Calculated results with some random noise added

crystal, space group, case, functional, remark, result
monoclinic HfO2, P21/c, complex of Lu at a Hf site and a Sc atom occupying a Hf site, approximate HSE06, -, binding energy (positive if they attract) (between neutral defects) 1.22 eV
HfZrO4, Pc, "La_Hf-Y_Zr complex, an ordered alloy", approximate HSE06, the host may rearrange around La_Hf–Y_Zr(+2); the host may rearrange around La_Hf(+2); the host may rearrange around Y_Zr(+1), binding energy evaluated at the host's own trapped hole's level 0.58 eV
α-Al2O3, -, Mg on Al's site next to interstitial Cu, approximate HSE06, Mg_Al–Cu_i(+2) can rearrange into a lower defect; Mg_Al–Cu_i can rearrange into a lower defect, binding energy of the complex formed via Mg_Al(-1) + Cu_i(+3) → Mg_Al–Cu_i(+2) 1.52 eV
alpha-quartz SiO2, -, Mg at a Si site next to a N_O substitution, approximate HSE06, Mg_Si–N_O can rearrange into a lower defect, "0/-1 level, VBM-referenced 3.41 eV"
wurtzite GaN, P63mc, one Sc atom in place of a host Ga atom with a single Li atom replacing Ga as its nearest neighbour, approximate HSE06, -, binding energy of the neutral pair 0.27 eV
SiC, F-43m, "diffusing As interstitials [+1], 3C, unpaired electrons: 2", approximate HSE06, "If the spin changes on the way, to 0 unpaired electrons, the barrier in r2SCAN could be as low as 3.18 eV; If the spin changes on the way, to 0 unpaired electrons, the barrier in HSE06 could be as low as 3.10 eV", long-range migration barrier (in all three dimensions) 2.87 eV
silicon, -, complex of Ge substituting for Si and an In_Si substitution, approximate HSE06, -, binding energy of the pair in charge state -1 -0.47 eV
cubic BN, -, interstitially diffusing F [-1], approximate r2SCAN, "r2SCAN's barrier changed by -0.42 eV from the smaller supercell to the larger, so it may not be converged in the cell's size", hopping barrier for long-range diffusion (in all three dimensions) 1.01 eV